Machine-learning estimates, not calculations

## monoclinic HfO2, complex of an interstitial Cu atom and Na at a site normally held by Hf at nearest-neighbour separation
ML-HSE06 results
remark: shallow levels aren't counted
position of the +1/0 level above the VBM: 0.76 eV